Estimates for ideal, clean interfaces

compound	functional	remark	work of separation W_sep [J/m^2]
orthorhombic RuP2(001) with an orthorhombic BaAg2(011) overlayer	surrogate r²SCAN+rVV10	this method failed a lab check: work of separation	1.68
cubic Yb(110) with a WC-type MoP(10-11) overlayer	surrogate r²SCAN+rVV10	-	2.39
tetragonal Bi2OS2(001) with a tetragonal TiAl3(001) overlayer	surrogate r²SCAN+rVV10	this method failed a lab check: work of separation	1.94
Pt(111) on Si2N2O(110)	surrogate r²SCAN+rVV10	this method failed its lab check	1.93
β-Mo2N(001) with a fcc Ni(111) overlayer	surrogate r²SCAN+rVV10	-	3.78
tetragonal Hf3Ge2(110) with an orthorhombic Ir2Si(100) overlayer	surrogate r²SCAN+rVV10	-	5.23
c-BN(110) with a monoclinic MgV2O6(10-1) overlayer	surrogate r²SCAN+rVV10	-	0.93
tetragonal GeO2(101) with a rhombohedral MgCN2(01-12) overlayer	surrogate r²SCAN+rVV10	-	0.91
rhombohedral GeSb2Te4(0001) with a rhombohedral SnSb2Te4(0001) overlayer	surrogate r²SCAN+rVV10	-	0.33
cubic Ge(100) with a tetragonal YSi2(001) overlayer	surrogate r²SCAN+rVV10	this method failed a lab check: work of separation	2.35
hexagonal BN(0001) with a hexagonal Dy(10-10) overlayer	surrogate r²SCAN+rVV10	this method failed a lab check: work of separation	0.73
Mo(110) on Al-ended AlB2(0001) (aluminium diboride structure)	surrogate r²SCAN+rVV10	this method has passed no lab check, and failed one on pairs that react	4.68
cubic ScPt(111) with an oP10-CrB4(101) overlayer	surrogate r²SCAN+rVV10	-	2.83
cubic Fe(100) with an antifluorite Rh2P(111) overlayer	surrogate r²SCAN+rVV10	-	3.18
cubic PbTe(100) with a hexagonal Tc(0001) overlayer	surrogate r²SCAN+rVV10	this method failed a lab check: work of separation	1.98
hexagonal LiO(0001) with a cubic BP(111)A overlayer	surrogate r²SCAN+rVV10	-	1.49
orthorhombic Cu2SnTe3(101) with a hexagonal WN(0001) overlayer	surrogate r²SCAN+rVV10	-	2.51
orthorhombic SrCaSn(100) with a WC-type MoP(10-10) overlayer	surrogate r²SCAN+rVV10	this method failed a lab check: work of separation	1.52
Y(0001) on PtCoO2(01−12)	surrogate r²SCAN+rVV10	this method has passed no lab check, and failed one on pairs that react	4.13
orthorhombic BaPd(010) with a perovskite Ti3AlC(100) overlayer	surrogate r²SCAN+rVV10	-	1.19
monoclinic ZrSe3(101) with a bcc Mo(100) overlayer	surrogate r²SCAN+rVV10	this method failed a lab check: work of separation	2.9
Im-3m Fe(100) on Fd-3m ZrW2(110)	surrogate r²SCAN+rVV10	-	4.65
rhombohedral RbDyO2(0001) with a CsCl-type TbZn(100) overlayer	surrogate r²SCAN+rVV10	this method failed a lab check: work of separation	0.66
Pm-3m Ni3Ge(111) on P21/c Ba2Bi2O5(10-1)	surrogate r²SCAN+rVV10	this method failed a lab check: work of separation	0.89